ML-r2SCAN with HSE06's shift gives amorphous 61.3Al2O3·22.6ZrO2·16.1GeO2 (remark: a learned potential made the glass; this method failed a lab check) a predicted Tauc gap of 5.4 eV.